Machine-learning estimates

crystal	symmetry	theory	hole mass [m_e]
trigonal Zn2SnF6	P-31m	ML-r²SCAN	1.13
triclinic N18H12Tm2O14	P-1	ML-r2SCAN+rVV10	12.4
rhombohedral HgNi8O9	R-3m	ML-r2SCAN+U	1.97
orthorhombic Cs2S3 (dicesium trisulfide)	Cmc21	ML-r²SCAN	7.4
monoclinic La2US6	C2	ML-r²SCAN	1.53
orthorhombic YIn3O4Br4	Amm2	ML-r2SCAN+rVV10	1.65
triclinic Cs4Na5Tl3Sb4	P-1	ML-r2SCAN+rVV10	1.43
monoclinic RbSnH2	C2	ML-r2SCAN+rVV10	1.04
orthorhombic Y6Hf3Zn3WO21	Cmcm	ML-r2SCAN+rVV10	1.92
monoclinic Cs3BiHg2O6	C2/m	ML-r²SCAN	3.4
tetragonal K2SnBr2F4	I4/mmm	ML-r²SCAN	2.71
SrGeS2	Pmc21	ML-r²SCAN	0.64